Machine-learning estimates, not calculations

We ran ML-estimated HSE06 on a complex of substitutional Cu on the Al sublattice and a Cu interstitial in α-Al2O3 (R-3c) and found that its binding energy for Cu_Al(0) + Cu_i(+2) → Cu_Al–Cu_i(+2) is 1.26 eV.